Estimates, from a fitted model

Columns: ML-estimated shear modulus [GPa]; ML-estimated melting point [K]; ML-estimated atomic volume [Å³]; ML-estimated enthalpy of formation [eV per atom]
Nb3.39Si0.61 = 81 2173 17.31 -0.26
K2Si4S9 = 11.9 947 24.2 -1.1
Dy0.03Hf0.97 = 53 2329 22.7 -0.06
Ag4Yb5 = 15.7 892 27.0 -0.32
MoNbS = 79 1993 15.94 -0.70
MnAl1.2Ga0.8O4 = 84 1996 10.25 -2.8
BaSnTe3 = 12.2 1056 36.3 -0.9
W2Nd2S4O21 = 28.9 1026 13.36 -2.1